* AlAs<sub>0.5625</sub>P<sub>0.4375</sub>/In<sub>0.4375</sub>Al<sub>0.3125</sub>Ga<sub>0.25</sub>P heterojunction, (001) orientation, at the in-plane lattice constant of GaAs: ML-HSE06 with spin–orbit coupling (remark: this method failed a lab check) hole barrier from the first layer into the second -0.05 eV
* Pm-3m RuAl(110) on Pm-3m Sr3SnO(100), fit 3: ML-r2SCAN+rVV10 (remark: this method failed a lab check) work of separation 2.00 J/m²
* Hf<sub>3</sub>BN<sub>5</sub> (P2<sub>1</sub>/c): ML-r2SCAN+rVV10 bulk modulus 230 GPa
* Mg<sub>2</sub>Co<sub>17</sub> (20-1) surface (C2): ML-r2SCAN meta-GGA adsorption energy of O by r2SCAN -1.00 eV
* Na<sub>2</sub>PtO<sub>2</sub> (001) [Immm]/HfSe<sub>2</sub> (0001) [P-3m1] interface: ML-r2SCAN+rVV10 (remark: this method failed a lab check) work of separation 0.56 J/m²
* ThFe3Ga2 (Cmmm), (221) surface: ML-r2SCAN meta-GGA surface energy 1.56 J/m2
* La<sub>3</sub>Mg<sub>3</sub>Ta<sub>2</sub>NbNi<sub>3</sub>O<sub>18</sub> (C2/m): ML-r2SCAN meta-GGA static permittivity 28.2
* V5GaS8 (P-1): ML-r2SCAN+rVV10 shear modulus 42.6 GPa
* LiSb<sub>2</sub>Ir<sub>4</sub> (021) surface (Cmce): ML-r2SCAN+rVV10 surface energy 1.47 J/m2
* CuIr₂B (Cmcm, orthorhombic): ML-r2SCAN meta-GGA plasma frequency 5.04 eV
* β-Ga<sub>2</sub>O<sub>3</sub>/β-Al<sub>0.5</sub>In<sub>0.5</sub>GaO<sub>3</sub> heterojunction, (−201) orientation, at the in-plane lattice constant of β-Al<sub>0.25</sub>In<sub>0.25</sub>Ga<sub>1.5</sub>O<sub>3</sub>: an ML model of a dielectric-dependent hybrid with spin–orbit coupling (remark: this method failed a lab check) electron barrier from the first layer into the second 0.20 eV
* Mg3PtN (Pm-3m), neutral N vacancy, N-rich: ML-r2SCAN meta-GGA defect formation energy 2.17 eV